Estimates for ideal, clean interfaces

Q: What does surrogate r2SCAN+rVV10 give for rhombohedral Pt2Te3(0001) on top of cubic Cu2O(111) (remark: this method failed a lab check: work of separation)?
A: The work of separation is 0.81 J/m².

Q: What does surrogate r2SCAN+rVV10 give for cubic Nb(111) on top of cubic LuRh2(111)?
A: The work of separation is 4.59 J/m².

Task: estimate the surrogate r2SCAN+rVV10 result for cubic TiC(100) on top of cubic LaMg3(111).
Answer: work of separation 2.03 J/m²

Task: estimate the surrogate r2SCAN+rVV10 result for cubic Ti3AlC(100) on top of orthorhombic KCuO2(010) (remark: this method failed a lab check: work of separation).
Answer: work of separation 0.55 J/m²

Task: estimate the surrogate r2SCAN+rVV10 result for orthorhombic YSi(111) on top of cubic Al(111).
Answer: work of separation 1.78 J/m²

Q: What does surrogate r2SCAN+rVV10 give for orthorhombic Cu3Al(001) on top of cubic BaMoO3(100)?
A: The work of separation is 1.85 J/m².

Task: estimate the surrogate r2SCAN+rVV10 result for cubic Cr(100) on top of rhombohedral Sr3P2O8(01-12) (remark: this method failed a lab check: work of separation).
Answer: work of separation 0.93 J/m²

Task: estimate the surrogate r2SCAN+rVV10 result for orthorhombic Ir2Si(001) on top of cubic Al(100).
Answer: work of separation 3.95 J/m²

Task: estimate the surrogate r2SCAN+rVV10 result for rhombohedral PdCoO2(01-15) on top of cubic NdTe(100).
Answer: work of separation 2.67 J/m²

Task: estimate the surrogate r2SCAN+rVV10 result for orthorhombic ZrSi(111) on top of tetragonal HfSiO4(110) (remark: this method failed a lab check: work of separation).
Answer: work of separation 0.96 J/m²

Task: estimate the surrogate r2SCAN+rVV10 result for Mg(0001)/PtCoO2(11−20) (remark: this method has passed no lab check, and failed one on pairs that react).
Answer: work of separation 2.76 J/m²

Q: What does surrogate r2SCAN+rVV10 give for tetragonal BaSrTi2O6(100) [perovskite (110)] on top of cubic ZnSe(110)?
A: The work of separation is 0.7 J/m².